Estimated by a model fitted to DFT

formula	symmetry	system	theory	result
θ-Al2O3	-	first-neighbour pair formed by one F atom in an interstitial position and one Sc atom in place of a host Al atom	estimated HSE06	defect-pair binding energy for Sc_Al(0) + F_i(-1) → Sc_Al–F_i(-1) 0.58 eV
ZnTe	F-43m	N_Te-P_Te complex	estimated HSE06	binding energy of the pair in charge state -2 -0.23 eV
4H-SiC	-	interstitial Fe beside P substituting for Si	ML-predicted HSE06	equilibrium binding energy at the conduction band's bottom 0.14 eV
cubic Sc2O3	-	complex of sodium on the scandium site and the scandium vacancy	ML-estimated HSE06	Fermi-level-dependent binding energy at the conduction band's bottom -1.34 eV
ZB GaAs	-	Li atom occupying a Ga site beside a Cu atom occupying a Ga site	surrogate HSE06	binding energy associated with Cu_Ga(0) + Li_Ga(0) → Cu_Ga–Li_Ga(0) 0.44 eV
cuprite Cu2O	-	single Re atom replacing Cu directly beside Mg at a site normally held by Cu	ML-estimated HSE06	charge-neutral pair binding energy 0.53 eV
beta-Ga2O3	C2/m	Li atom at an interstitial site beside a B atom occupying a Ga site	surrogate HSE06	neutral-state association energy 0.5 eV
wurtzite AlN	P63mc	nearest-neighbour configuration of As at a site normally held by N and a vacancy on the Al sublattice	ML-estimated HSE06	binding energy of the +4 complex 6.4 eV
BN	F-43m	Ga on B's site next to Hf on B's site	ML-estimated HSE06	binding energy (positive if they attract) (between neutral defects) 0.52 eV
Hf0.5Zr0.5O2 in hafnia's polar orthorhombic form, with Hf and Zr in alternate (001) planes	-	zinc replacing a hafnium atom beside a carbon atom occupying a hafnium site	ML-estimated HSE06	binding energy (positive if they attract) (C_Hf(+1) + Zn_Hf(0) → C_Hf–Zn_Hf(+1)) 1.33 eV
wurtzite ZnO	P63mc	single S atom replacing O adjacent to Cl at an interstitial site	ML-estimated HSE06	complex binding energy for total charge +1 0.07 eV
zinc-blende CdTe	F-43m	nearest-neighbour pair of substitutional Al on the Cd site and substitutional W on the Cd site	ML-HSE06	binding energy evaluated at the conduction band's bottom 0.1 eV